# Learned estimates of DFT results for materials that may not exist (not simulated directly)

compound & symmetry & case & method & remark & result \\
\hline
RaAlGa4 & Pmma, #51 & (102) slab & ML-DFT (PBEsol) & - & E_surf 0.71 J m-2 \\
NaAu(SO4)2 & C2/c, #15 & - & ML-HSE06 hybrid DFT & - & electronic dielectric constant 2.96 \\
Ba2Ge7O16 & R-3 & (11-23) surface & ML-r2SCAN meta-GGA & - & E_surf 0.96 J m-2 \\
CrB (010)/MnTiO3 (01-12) interface & - & - & ML-r²SCAN+rVV10 with HSE06 band edges & this method failed a lab check & n-type Schottky barrier height 1.25 eV \\